Neural-network predictions for possibly hypothetical materials

When Pb(111) in contact with ZrN(001) is calculated with ML-r2SCAN+rVV10 (remark: this method failed a lab check), the work of separation is 1.27 J/m².
When TiAl(101) in contact with Ti-terminated Ti$_2$SC(0001) is calculated with ML-r2SCAN+rVV10 (remark: this method failed a lab check), the work of separation is 3.96 J/m².
We ran ML-r2SCAN+rVV10 on Al(111) on NaTaO3(120) (orthorhombic perovskite structure) (remark: this method failed a lab check) and found that its work of separation is 0.82 J/m².
When CuZn(110) in contact with Li-terminated LiAlO$_2$(101) is calculated with ML-r2SCAN+rVV10 (remark: this method failed a lab check), the work of separation is 0.62 J/m².
We ran ML-r2SCAN+rVV10 on Na(110) in contact with zinc blende-structured BN(110) (remark: this method failed a lab check) and found that its work of separation is 0.53 J/m².
When Os(0001) in contact with anatase-structured TiO$_2$(101) is calculated with ML-r2SCAN+rVV10 (remark: this method failed a lab check), the work of separation is 1.16 J/m².
We ran ML-r2SCAN+rVV10 on V(110) in contact with Ta-terminated TaB$_2$(0001) (remark: this method failed a lab check) and found that its work of separation is 5.53 J/m².
We ran ML-r2SCAN+rVV10 on Ca(111) in contact with Nb-terminated NbB$_2$(0001) (remark: this method failed a lab check) and found that its work of separation is 2.32 J/m².